Estimated by a model fitted to DFT

1. monoclinic HfO2, N_i-In_Hf associate: ML-estimated hybrid DFT (HSE06) Eb (> 0 is attractive) for neutral pair from neutral constituents 2.53 eV
2. diamond cubic Si (Fd-3m, No. 227), Fe_i-Pt_Si associate: surrogate hybrid DFT (HSE06) Eb (> 0 is attractive) for EF at midgap 0.83 eV
3. zinc-blende ZnTe, interstitial vanadium diffusion, singly positive: ML-estimated DFT (r2SCAN) migration barrier 0.86 eV
4. 4H-SiC, Cl_i-As_Si associate: ML-predicted hybrid DFT (HSE06) Eb (> 0 is attractive) for neutral pair from neutral constituents 2.01 eV
5. ZrO2 (P21/c), Cr migration by the interstitial mechanism, monoclinic, charge +1: estimated hybrid DFT (HSE06) migration barrier 2.68 eV
6. In2O3 (Ia-3), Ag migration by the interstitial mechanism, bixbyite, charge +2: estimated hybrid DFT (HSE06) migration barrier 0.85 eV
7. wurtzite GaN (P63mc), As on N's site next to Si on N's site: ML-hybrid DFT (HSE06) (remark: shallow levels aren't counted) (2+/3+) defect level above the top of the valence band 0.19 eV
8. wurtzite AlN (P63mc), B on Al's site next to Ga on N's site: surrogate hybrid DFT (HSE06) (remark: shallow levels aren't counted) (0/+) defect level below the bottom of the conduction band 3.12 eV
9. α-quartz SiO2 (P3221), Na on Si's site next to interstitial H: ML-hybrid DFT (HSE06) Eb (> 0 is attractive) for EF at the CBM -1.11 eV
10. beta-Ga2O3 (C2/m), Si on O's site next to interstitial N: ML-hybrid DFT (HSE06) (remark: shallow levels aren't counted) (3+/4+) defect level above the top of the valence band 1.23 eV
11. θ-Al2O3, As_i diffusion, singly positive: estimated DFT (r2SCAN) migration barrier 0.45 eV
12. Y3Al5O12 (Ia-3d), Te migration by the vacancy mechanism, garnet, on O's site, paired with a vacancy of O, charge +2: ML-estimated DFT (r2SCAN) migration barrier 3.08 eV